Sc4MgHf5 intermetallic in C2/m / ML-r²SCAN / plasmonic quality factor −ε1/ε2 at 633 nm 0.2
copper selenide (CuSe) in P6_3/mmc / ML-r²SCAN / plasmonic quality factor −ε1/ε2 at 633 nm 0.0